Surrogate-model predictions

Within ML-r2SCAN+rVV10, tetragonal V₅Si₃ (101) on MAX-phase Ti₂GaN (0001) is found to have a work of separation of 4.6 J/m².
cubic Co₂MnSi (111) on monoclinic Y₂Si₂O₇ (110) was studied in ML-r2SCAN+rVV10 (remark: this method failed a lab check: work of separation), where its work of separation equals 1.5 J/m².
Within ML-r2SCAN+rVV10, pyrite-type PtAs₂ (110) on cubic CdSe (110) is found to have a work of separation of 1 J/m².
Within ML-r2SCAN+rVV10, P-4m2 AlInAs2(100) [zincblende (110)] on Pbam Ca2SnO4(010) is found to have a work of separation of 2.1 J/m².
L12 CuAu₃ (111) on orthorhombic V₃B₄ (001) was studied in ML-r2SCAN+rVV10, where its work of separation equals 3.6 J/m².
P63/mmc Hf(10-10) on I4/m Ta4N5(001) was studied in ML-r2SCAN+rVV10, where its work of separation equals 3.9 J/m².
Within ML-r2SCAN+rVV10, bcc Mo (110) on trigonal Tm₂O₂S (0001) (remark: this method failed a lab check: work of separation) is found to have a work of separation of 2.2 J/m².
Within ML-r2SCAN+rVV10, orthorhombic ZrSi (001) on rhombohedral Pt₂Te₃ (0001) is found to have a work of separation of 1.3 J/m².
cubic CoSi₂ (110) on tetragonal ZrO₂ (100) was studied in ML-r2SCAN+rVV10 (remark: this method failed a lab check: work of separation), where its work of separation equals 1.5 J/m².
orthorhombic ZrPtGe (100) on cubic Ca (100) was studied in ML-r2SCAN+rVV10, where its work of separation equals 2.7 J/m².
pyrite-type PdSb₂ (110) on monoclinic Pt₆Si₅ (001) was studied in ML-r2SCAN+rVV10, where its work of separation equals 2.4 J/m².
Within ML-r2SCAN+rVV10, I-42d CdSnAs2(110) on I-42d AgAlTe2(110) is found to have a work of separation of 1.1 J/m².